Machine-learning estimates for real and hypothetical materials (not simulated directly):

Q: What does ML-r2SCAN+rVV10 with HSE06 band edges give for the α-Pt2Si(112)/CaFe2O4-type SrY2O4(100) interface, lattice match 3 (remark: this method failed a lab check)?
A: The electron barrier is 3.4 eV.

Q: What does ML-r2SCAN with HSE06 band edges give for the interface between Pd3Sn and InGaAs2(001) (remark: this method failed a lab check)?
A: The electron barrier is 0.0 eV.

Q: What does ML-r2SCAN give for RhAsTe (space group Pca21, #29)?
A: The formation energy is -0.6 eV per atom.

Q: What does ML-r2SCAN on a learned potential's paths give for vacancy-mediated Al self-diffusion in Al2V (space group P6/mmm, #191) (path: the easiest)?
A: The migration barrier is 0.6 eV.

Task: estimate the ML-HSE06 result for Na2SrO4 (space group I-42d, #122).
Answer: estimated band gap 4.5 eV

Q: What does ML-r2SCAN+rVV10 give for amorphous Ge27Te5As8Se60 (remark: a learned potential made the glass)?
A: The Young's modulus is 16 GPa.

Task: estimate the ML-r2SCAN result for In2AuLa8 (space group C2/m, #12).
Answer: formation energy -0.4 eV per atom

Task: estimate the ML-r2SCAN+U result for Ti23RuO48 (space group Cm).
Answer: mean electron effective mass 10 electron masses

Task: estimate the ML-r2SCAN result for Fe3V2 (space group Cmcm, #63).
Answer: plasma frequency 3.7 eV

Task: estimate the ML-r2SCAN with hybrid band edges result for an amorphous La0.5Sr0.5O0.91N0.23/1L-MoS2 gate stack (remark: a learned potential made the glass; this method failed a lab check).
Answer: electron barrier 2.1 eV

Task: estimate the ML-HSE06 on a learned potential's paths result for N migration by the interstitial mechanism in GaNbN2 (space group P63/mmc) (path: the easiest).
Answer: migration barrier 1.4 eV

Q: What does ML-r2SCAN give for MgAgLaS3 (space group P21/m, #11) (absolute temperature 300 K)?
A: The isotopically pure lattice thermal conductivity is 1.3 W/(m K).

Q: What does ML-r2SCAN give for PtLa2SrO6 (space group P21/c, #14)?
A: The electronic permittivity by r2SCAN is 4.9.

Task: estimate the ML-r2SCAN+rVV10 with HSE06 band edges result for the cubic TiW(100) [bcc (100)]/tetragonal BaSrTi2O6(110) [perovskite (100)] interface (remark: this method failed a lab check).
Answer: electron barrier 0.2 eV

Task: estimate the ML-r2SCAN result for amorphous Ge63Ta21W16 oxide (remark: a learned potential made the glass).
Answer: static dielectric constant 8

Q: What does ML-r2SCAN+rVV10 with HSE06 band edges give for Se_Be in Be4TeSe3 (space group P-43m, #215) (in the growth environment that most promotes this defect) (remark: further charges may be stable)?
A: The formation energy with Fermi level in mid gap is 3.4 eV.